The numbers that follow are not calculations or measurements: all are machine-learned estimates of what the specified method would give. Some random noise has been added.

System: Cu(111) bonded to TiSi-ended Mn5Si3-type Ti5Si3(0001) with 8.4e14 atoms/cm² of boron in between (remark: not checked against measurements); functional: surrogate r²SCAN; work of separation after relaxation: 3.40 J m-2.
The table lists the surrogate r²SCAN relaxed work of separation (cost per unit area of detaching the film, with the impurity on the more favourable face) for an overlayer of Au(111) on Re-ended rhenium diboride-type ReB2(0001) with 5.9 atoms of carbon per square nanometre at the buried interface (remark: not checked against measurements) as about 2.11 J m-2.
For Ir(001) on zabuyelite-type Li2CO3(001) with carbon at an areal density of 6.8 nm^-2 between them (remark: this method failed a lab check: a work of adhesion's change between two substrates), the interfacial work of separation (both surfaces relaxed, impurity retained by the one that binds it more strongly) expected from surrogate r2SCAN+rVV10 is 0.5 J m-2.
If you need the segregation energy (energy change on moving the dopant from inside the semiconductor to its most stable interface site) for the iron interstitial at an interface site in the AuCu (relaxed from COD 9004223)/Ge(110) stack (remark: an idealized interface), surrogate r²SCAN gives about -2.11 eV.
With surrogate r2SCAN+rVV10, the work of separation (relaxed, with the impurity staying on whichever surface gives the lower energy) for Sn(100) on MoSi-ended A15-type Mo3Si(001) with 3.2 atoms of nitrogen per square nanometre between them (remark: this method has passed no lab check, and failed one on pairs that react) is 1.52 J m-2.
Question: For interstitial Mo next to interstitial Na in alpha-SnO (P4/nmm), what is the binding energy (positive if they attract) (between neutral defects) in surrogate HSE06? Answer: 0.0 eV.
Method: surrogate r²SCAN; property: relaxed work of separation (impurity left on the energetically preferred surface); structure: the interface between Ag(001) and B-type pentoxide-type Nb2O5(111) containing hydrogen at a dose of 6.9e14 cm^-2 (remark: not checked against measurements); value: about 0.4 J m-2.
The segregation energy per atom (most stable interface position minus a position inside the semiconductor) that surrogate r²SCAN assigns to an interstitial sulfur atom at the interface that Si(100) forms with VH2 (remark: an idealized interface) is about -2.9 eV.
Result for the In(101)/V-ended aluminium diboride-type VB2(0001) interface after the addition of carbon at 4.3 atoms per nm² (remark: not checked against measurements), surrogate r²SCAN level, interfacial work of separation (both surfaces relaxed, impurity retained by the one that binds it more strongly): 1.9 J m-2.
With exchange and correlation described by surrogate r2SCAN+rVV10, the relaxed work of adhesion for the Cr(110)-on-anti-CdI2-type Ta2C(01-11) interface carrying a sheet density of 3.4e14 boron atoms per cm² (remark: this method has passed no lab check, and failed one on pairs that react) is 3.9 J m-2.
[surrogate r2SCAN+rVV10] The work of adhesion (energy per area to part the interface into relaxed surfaces, leaving the impurity where the energy is lower) for the La(111)/Hf-ended aluminium diboride-type HfB2(0001) stack with 3.9 atoms of sulfur per square nanometre between the layers (remark: this method has passed no lab check, and failed one on pairs that react) is 2.3 J m-2.
